* Bi(0001) on Si-ended La2SiO5(010) (X1 oxyorthosilicate structure): ML-r2SCAN+rVV10 with HSE06 band edges electron barrier 2.6 eV
* Cu₃Au(111) coating on La-terminated La₂SiO₅(010): ML-r2SCAN+rVV10 with HSE06 band edges electron barrier 2.7 eV
* CuAu(101) coating on NaTaO₃(120): ML-r2SCAN+rVV10 with HSE06 band edges electron barrier 0.4 eV
* Al(111) on Y2Si2O7(111) (thortveitite structure): ML-r2SCAN+rVV10 with HSE06 band edges electron barrier 1.8 eV
* K(110) on YAlO3(010) (orthorhombic perovskite structure): ML-r2SCAN+rVV10 with HSE06 band edges electron barrier 3.0 eV
* Cd(0001) on MgSiN2(100) (β-NaFeO2 structure): ML-r2SCAN+rVV10 with HSE06 band edges electron barrier 3.2 eV
* Sb(0001) coating on diamond-type C(001): ML-r2SCAN+rVV10 with HSE06 band edges electron barrier 4.1 eV
* Al(001) coating on BaO(110): ML-r2SCAN+rVV10 with HSE06 band edges electron barrier 0.1 eV
* Hf(0001) coating on Ta₃N₅(011): ML-r2SCAN+rVV10 with HSE06 band edges electron barrier 0.1 eV
* CuPd(110) coating on CaWO₄(112): ML-r2SCAN+rVV10 with HSE06 band edges electron barrier 1.7 eV
* Cu(001) coating on Li₂SiO₃(100): ML-r2SCAN+rVV10 with HSE06 band edges electron barrier 3.2 eV
* Cu(001) coating on La-terminated La₂SiO₅(010): ML-r2SCAN+rVV10 with HSE06 band edges electron barrier 2.3 eV
* Ga(010) coating on diamond-type C(110): ML-r2SCAN+rVV10 with HSE06 band edges electron barrier 4.1 eV
* Cr(110) coating on LaScO₃(010): ML-r2SCAN+rVV10 with HSE06 band edges electron barrier 2.2 eV
* Ta(110) on Ca-ended CaSnO3(010) (orthorhombic perovskite structure): ML-r2SCAN+rVV10 with HSE06 band edges electron barrier -0.1 eV
* Li(110) on ZrSiO4(101) (zircon structure): ML-r2SCAN+rVV10 with HSE06 band edges electron barrier 1.5 eV
* CuPd(110) coating on KBr(110): ML-r2SCAN+rVV10 with HSE06 band edges electron barrier 2.4 eV
* Sb(0001) on LiNbO3(11−20) (lithium niobate structure): ML-r2SCAN+rVV10 with HSE06 band edges electron barrier 1.1 eV
* Cr(110) coating on Ta₃N₅(110): ML-r2SCAN+rVV10 with HSE06 band edges electron barrier 0.2 eV
* Ta(110) coating on SrF₂(110): ML-r2SCAN+rVV10 with HSE06 band edges electron barrier 2.5 eV
* Al₃Sc(111) coating on YF₃(111): ML-r2SCAN+rVV10 with HSE06 band edges electron barrier 3.4 eV
* CoAl(110) on KCl(001) (rock salt structure): ML-r2SCAN+rVV10 with HSE06 band edges electron barrier 3.1 eV
* RuAl(110) coating on SnO₂(110): ML-r2SCAN+rVV10 with HSE06 band edges electron barrier -0.2 eV
* Pb(111) coating on LiF(001): ML-r2SCAN+rVV10 with HSE06 band edges electron barrier 6.0 eV